Task: estimate the ML-r²SCAN result for tetragonal Sr₁₀Zn₈In₁₂Ni₅Rh₁₅ [I4̄].
Answer: reflectance (450 nm) 50.9 %

Q: What does ML-r2SCAN+rVV10 give for rhombohedral Y₅Nb₁₈SiRh₂S₄₅ [R3m]?
A: The reflectance (450 nm) is 33.5 %.

Task: estimate the ML-r²SCAN result for hexagonal Ca₆RhAu₂ [P6̄2m].
Answer: reflectance (450 nm) 52.6 %

Task: estimate the ML-r²SCAN result for cubic BaPt₂ [Fd3̄m].
Answer: reflectance (450 nm) 42.7 %

Q: What does ML-r²SCAN give for orthorhombic YThTa₁₅Co₃Au₃ [Amm2]?
A: The reflectance (450 nm) is 55.7 %.

Q: What does ML-r²SCAN give for tetragonal Mg₄Rh₅Mo [P4/mmm]?
A: The reflectance (450 nm) is 52.8 %.

Task: estimate the ML-r²SCAN result for orthorhombic YMg₂ [Cmcm].
Answer: reflectance (450 nm) 55.6 %

Task: estimate the ML-r²SCAN result for LiCa2C6S2 [R3m].
Answer: reflectance (450 nm) 11.7 %

Q: What does ML-r²SCAN give for hexagonal HfZr₄N₅ [P6₃/mmc]?
A: The reflectance (450 nm) is 60.8 %.

Task: estimate the ML-r²SCAN result for cubic Sn₃Zn₄Se [Ia3̄].
Answer: reflectance (450 nm) 64.3 %

Q: What does ML-r²SCAN give for tetragonal Sr₂PdPt₄Sb₃ [P4̄m2]?
A: The reflectance (450 nm) is 45.5 %.

Q: What does ML-r²SCAN give for hexagonal Ti₆Si₂P [P6̄2m]?
A: The reflectance (450 nm) is 44.0 %.

Q: What does ML-r²SCAN give for tetragonal Co₂Pd₂AlP [P4mm]?
A: The reflectance (450 nm) is 45.6 %.

Q: What does ML-r²SCAN give for MnAgPb [P-62m]?
A: The reflectance (450 nm) is 60.4 %.

Task: estimate the ML-r²SCAN result for monoclinic Y₂HfCoSi₂C [Cm].
Answer: reflectance (450 nm) 43.5 %

Task: estimate the ML-r²SCAN result for MgNiRuIn2 [I-4m2].
Answer: reflectance (450 nm) 43.0 %

Task: estimate the ML-r²SCAN result for trigonal La₈Al₃Zn₂₁CrCu₇ [P3̄m1].
Answer: reflectance (450 nm) 60.0 %

Task: estimate the ML-r²SCAN result for ScMg8Ni4 [Pmn21].
Answer: reflectance (450 nm) 62.2 %

Task: estimate the ML-r²SCAN result for tetragonal Ti₁₆AlAg₁₅Pt₅Au₃ [P4/mmm].
Answer: reflectance (450 nm) 49.5 %

Q: What does ML-r²SCAN give for tetragonal IrRe₄Al₄ [P4₂/nmc]?
A: The reflectance (450 nm) is 48.3 %.

Q: What does ML-r²SCAN give for orthorhombic Y₆Ta₃AlGa₂Ir₁₂ [Pmm2]?
A: The reflectance (450 nm) is 48.1 %.

Task: estimate the ML-r²SCAN result for Y2Ir4Ga3Sn [P-4m2].
Answer: reflectance (450 nm) 52.0 %

Task: estimate the ML-r²SCAN result for cubic Mo₂MnRu₃Zn₂ [Pn3̄m].
Answer: reflectance (450 nm) 61.6 %

Task: estimate the ML-r²SCAN result for orthorhombic Sr₃RuZn [Fmmm].
Answer: reflectance (450 nm) 49.3 %